Surrogate-model predictions

| Crystal | Symmetry | System | Theory | Remark | Result |
|---|---|---|---|---|---|
| baddeleyite-type HfO2 | - | complex of carbon in place of one hafnium atom and an In_Hf substitution | surrogate HSE06 | shallow levels aren't counted | energy of the +1/0 transition above the valence band top 0.78 eV |
| wurtzite AlN | - | single Ti atom replacing Al next to a single Si atom replacing N | ML-predicted HSE06 | shallow levels aren't counted | transition level above valence band (+3/+2) 0.7 eV |
| β-Ga2O3 | - | single H interstitial next to Ti substituting for Ga | surrogate HSE06 | shallow levels aren't counted | location of ε(+2/+1) above the valence band edge 3.12 eV |
| HfZrO4 | Pc | La at a site normally held by Hf as a nearest neighbour of a vacancy on the Zr sublattice, an ordered alloy | surrogate HSE06 | shallow levels aren't counted | -2/-3 thermodynamic level (from VBM) 1.91 eV |
| 4H-SiC | P63mc | extra, interstitial Fe atom paired with interstitial O | estimated HSE06 | shallow levels aren't counted | +1/0 ionization level above the VBM 1.99 eV |